These calculated values have been blurred a little, so none is exact

Hf0.5Zr0.5O2 in hafnia's polar orthorhombic form, with Hf and Zr in alternate (001) planes, interstitial P atoms carrying total charge +5; approximate r2SCAN (remark: r2SCAN's barrier changed by -0.33 eV from the smaller supercell to the larger, so it may not be converged in the cell's size); activation energy for migration (along [1 0 0]) 1.01 eV
SiC, +1 state of vacancy-mediated Sb_Si (V_Si partner), 3C, unpaired electrons: 2; approximate r2SCAN; migration barrier (in all three dimensions) 6.27 eV
rutile TiO2, interstitial He atom carrying total charge 0; approximate r2SCAN; migration enthalpy (along [0 0 1]) 0.15 eV
ZnO, interstitial Na atoms carrying total charge +1, wurtzite; approximate r2SCAN; migration enthalpy (within the (0 0 1) plane) 0.83 eV
CaF2 (space group Fm-3m), Be interstitial in the +2 charge state, fluorite-type; approximate r2SCAN; hopping barrier for long-range diffusion (in all three dimensions) 1.41 eV
Ga2O3, +5 state of As on interstitial sites, β-phase; approximate r2SCAN (remark: r2SCAN's barrier changed by +0.31 eV from the smaller supercell to the larger, so it may not be converged in the cell's size; In r2SCAN a form with the displaced host atom further from the guest, or the host further rearranged, lies up to 0.4 eV below the lowest compact form); migration energy (along [0 0 1]) 1.32 eV
InP, N_P with a neighbouring V_P carrying total charge -1, zinc-blende; approximate r2SCAN; activation energy for migration (in all three dimensions) 2.04 eV
SnO, interstitial Zr atom [+2], tetragonal; approximate r2SCAN (remark: In r2SCAN a form with the displaced host atom further from the guest, or the host further rearranged, lies up to 0.6 eV below the lowest compact form; The lowest form's or the saddle's largest moves, in the smaller cell and then in HSE06, add up to over 0.8 Å, so HSE06's value is less sure); long-range migration barrier (within the (0 0 1) plane) 1.86 eV